# Predictions of a model fitted to DFT for known or invented materials (not simulated directly)

| Compound | Space group | Case | Functional | κ_L [W/(m K)] |
|---|---|---|---|---|
| Mn2N2Sr | P-3m1, No. 164 | at 300 K | ML-r2SCAN+rVV10 | 11.0 |
| Sr2Ag2SbP | P-6m2 | at 300 K | ML-r2SCAN+rVV10 | 1.69 |
| Al7Te10 | R-3, No. 148 | at 300 K | ML-r2SCAN+rVV10 | 1.46 |
| In2Se3TeZn | P1, No. 1 | at 300 K | ML-r2SCAN+rVV10 | 4.5 |